Surrogate-model predictions

[ML-predicted DFT (r2SCAN)] yttrium(III) fluoride (Pnma, no. 62), interstitial Cu diffusion, orthorhombic, singly positive: migration barrier = 1.08 eV
[estimated hybrid DFT (HSE06)] tungstenite (tungsten(IV) sulfide) (P6₃/mmc, no. 194), P atom occupying a S lattice site neighboring a Ca atom occupying a W lattice site: E_b (Ca_W⁰ + P_S⁰ + h⁺ → (Ca_W-P_S)⁺, > 0 is attractive) = 1.04 eV